Q: What does an ML model of a dielectric-dependent hybrid with spin–orbit coupling give for the Sr0.5Pb0.5HfO3/AgNbO3 heterojunction, strained to SrTi0.5Hf0.5O3 (001) (remark: this method failed a lab check)?
A: The hole barrier from the first layer into the second is 0.11 eV.

Task: estimate the ML-PBEsol result for SiAl [P4/mmm].
Answer: phonon-limited resistivity at 300 K 5.6 μΩ cm

Task: estimate the ML-r2SCAN+rVV10 result for strontium hydride iodide [P4/nmm, No. 129].
Answer: mean electron mass 0.48 m_e

Task: estimate the ML-r²SCAN result for Ca4InRu [F-43m, No. 216].
Answer: shear modulus 16.2 GPa

Task: estimate the ML-r2SCAN+rVV10 result for TiSeO3 [P-1] (at 300 K).
Answer: isotopically pure lattice thermal conductivity 4.0 W/(m K)

Q: What does ML-r²SCAN give for CdO8Sr7 [P-4, No. 81] (temp. 300 K)?
A: The isotopically pure lattice thermal conductivity is 5.1 W/(m K).

Q: What does ML-HSE06 give for amorphous As41Ge7Si4S48 (remark: a learned potential made the glass)?
A: The estimated gap without tail states is 2.46 eV.

Q: What does ML-r²SCAN give for an Au3Cu/3C-SiC(110) Schottky contact?
A: The interface energy is 1.91 J/m².